Formula & Symmetry & Functional & Remark & Result \\
\hline
YNa$_{2}$O$_{2}$F & P$\bar{3}$m1, #164 & ML-r2SCAN and r2SCAN+rVV10 & - & electronic permittivity 2.9 \\
amorphous SiO$_{2}$/HfO$_{2}$ with a mixed-oxide dipole layer (75% Zr, 25% Nd) & - & ML-r2SCAN & a learned potential made the glass; this method failed a lab check; the HfO2 is largely crystalline & threshold shift -0.22 V \\
WC(10$\bar{1}$0)/ZrSiO$_{4}$(110) interface & - & ML-r2SCAN+rVV10 & this method failed a lab check & work of separation 0.9 J/m² \\
Nb$_{3}$ScO(113) surface & P4/mmm, #123 & ML-r2SCAN & - & surface energy 1.9 J/m2 \\